Estimates, from a fitted model

# ML-estimated thermal conductivity [W/(m K)]; ML-estimated bulk modulus K [gigapascals]; ML-estimated atomic volume [Å³/atom]; ML-estimated formation enthalpy [eV/atom]
Bi2CdTe4: 0.9, 36, 32.8, -0.26
CoNb3Se6: 2.4, 80, 19.31, -0.91
MnCl: 2.7, 26, 21.0, -1.04
Er4Fe(SbTe5)2: 0.75, 42, 29.5, -0.93
Ca3Bi3Gd: 1.4, 42, 31.7, -1.03
chalcopyrite CdSiSb2: 4.6, 56, 29.2, -0.03
ZrS2Cl12: 1.0, 9, 28.1, -0.87
CdSnSb2: 3.4, 48, 33.9, -0.05
BeSiP2: 65, 100, 16.54, -0.50
HLu(WO4)2 (space group C2/c): 2.8, 130, 11.46, -2.49
Yb2Pt2Sn: 27, 110, 21.0, -1.05
S0.15Ba2.85As14: 1.0, 26, 27.7, -0.50
SeF6: 1.5, 6.9, 14.77, -1.62
CaZnCo2SnAs4: 4.4, 77, 18.93, -0.46
VPdAs (space group Pnma): 2.8, 140, 14.85, -0.45
Mg0.92Ga1.94Sc0.06O4 (space group #227): 10, 180, 10.23, -2.58
Sr4La9Cd3Bi21: 5.5, 50, 31.9, -0.86
Cd2Co12P7: 3.2, 180, 11.99, -0.49
TaCu3Se3: 1.4, 47, 20.2, -0.47
PrORuSe2 (space group #129): 1.7, 90, 18.80, -1.64
Na2PRu (space group Cmcm): 7.6, 41, 20.4, -0.44
Fe(NbP)3 (space group #4): 6.3, 190, 14.78, -0.91
NaSbAg2: 9, 44, 21.6, -0.20
BaAg2SiSe4: 0.47, 42, 25.8, -0.90
MgNSb: 23, 65, 18.34, -0.40
P7Pt3Sn: 12, 160, 17.10, -0.54
Ba3Sb2: 0.9, 29, 42.0, -1.19
Al3Ag3Sn2S10: 0.74, 39, 22.5, -0.78
BeAg2PbS4: 0.8, 58, 21.4, -0.42
Rb9BiTe6: 0.53, 15, 44.5, -1.02
HoNiAs: 5.4, 110, 17.81, -1.10
Hf3Se5: 10, 46, 23.4, -1.47